Read every value below as a machine-learned estimate of what the stated method would give, not as a calculation or measurement. Some random noise has been added.

We consider Cd(0001) on V-ended VB2(0001) (aluminium diboride type) with zirconium at 5.6 atoms per nm² where the two meet (remark: this method has passed no lab check, and failed one on pairs that react), for which the ML-r2SCAN+rVV10 relaxed work of separation (cost per unit area of detaching the film, with the impurity on the more favourable face) is 2.5 J m-2.
Applied to Cr on Mg's site next to interstitial F in MgO (Fm-3m), ML-HSE06 gives the E$_{b}$ (neutral defects, > 0 is attractive) as about 5.0 eV.
According to ML-HSE06, the binding energy Eb (neutral defects, positive if bound) for a titanium–lithium defect pair (Ti_i–Li_Al) in zinc-blende AlAs (F-43m) equals 3.5 eV.
Evaluating the total binding energy (energy released on assembling the neutral cluster from isolated neutral defects) for a vacancy whose nearest neighbours include one Bi and three Be in diamond-cubic Ge (No. 227) with ML-HSE06 gives 3.7 eV.
Evaluating the binding energy (positive if they attract) (between neutral defects) for the F$_\text{i}$-Fe$_\text{i}$ complex in zincblende Si$_{0.5}$Ge$_{0.5}$ (F-43m, no. 216, alloy with ordered site occupancy) with ML-HSE06 gives about 0.98 eV.
The segregation energy for tin on a host lattice site at the interface between Na and Si(001) (remark: an idealized interface), according to ML-r²SCAN, is -1.58 eV.
Property: E_bind for neutral defects (energy released on pairing); system: an interstitial H atom neighboring an interstitial Co atom in corundum (Al2O3); ML-HSE06 value: 1.2 eV.
Using ML-HSE06, we find that the binding energy of the complex (neutral pair from neutral constituents, energy cost of separating the pair) for a defect pair of antimony substituting for oxygen and strontium substituting for germanium (SbO–SrGe) in tetragonal GeO$_{2}$ is 3.76 eV.
Note that the ML-HSE06 interstitial-to-cluster binding energy for a single boron interstitial trapped by a vacancy decorated with one Be on adjacent substitutional sites in α-Ge (remark: all defects neutral) is 5.02 eV.
Question: For an adsorbed carbon atom with antimony at a site normally held by S as its nearest neighbour in 1L WS2, what is the pair stabilization energy (energy saved by combining two neutral defects into a neutral complex) in ML-HSE06? Answer: 0.36 eV.
Modelling Hf-ended SrHfO3(101) (orthorhombic perovskite type) covered first with 0.60 ML of oxygen and then with RuAl(110) (remark: this method failed a lab check: a work of adhesion's change between two substrates) with ML-r2SCAN+rVV10, one finds that the relaxed separation work is 1.4 J m-2.
The ML-HSE06 value of the binding energy (neutral defects, > 0 is attractive) for the Se$_{O}$–Nb$_{i}$ complex in rutile SnO$_{2}$ is 0.0 eV.
ML-HSE06 predicts the complex binding energy for neutral pair from neutral constituents (positive if bound) for a Bi–F defect pair (BiO–FO) in sinoite (disilicon dinitride oxide) to be about 3.3 eV.
Modelling a vacancy with one Te and three Be on neighbouring lattice sites in diamond-cubic germanium (Fd-3m) with ML-HSE06, one finds that the total binding energy (fully separated minus clustered, neutral charge states throughout) is 4.3 eV.
